CsMn4Cl9 (space group I41/a); ML-r2SCAN+U+rVV10; highest longitudinal phonon frequency at gamma 290 cm-1
O8Pb3Ra2 (space group C2/m); ML-r²SCAN; ionic permittivity 7.6
Ba2InAlSe5 (space group Cmc21), (100) surface; ML-r²SCAN; filled surface states above valence top 0.226 eV
Ni2Pd6Ga3 (space group P-1); ML-r²SCAN; highest plasma frequency 4.11 eV
chlorine monofluoride (space group I4_1/amd); ML-r²SCAN; density 2.24 g/cm³
Cr3In2O12(0 0 1) surface (space group P-42_1m); ML-r²SCAN; estimated gap at face 2.40 eV
Ce2O16Ti3Zr3 (space group P1); ML-r²SCAN; mean sound speed 4.04 km/s
Al3GePd8YZn2 (space group C2/m); ML-r²SCAN; Poisson ratio 0.362
F2Ni2O3Te (space group Pnma); ML-r2SCAN+U; hole density of states mass 8.4 m_e
Al5PdTa6 (space group P-3m1); ML-r²SCAN; wavelength (dip in reflectance) 466 nm
Mg2Sc2Te5 (space group P-3m1); ML-r2SCAN+rVV10 shifted to the HSE06 gap; refractive index at 589 nm (along c) 3.66
C5H16NO5P (space group P-1); ML-r2SCAN with spin–orbit coupling; conduction spin splitting coefficient α 0.0000 eV Å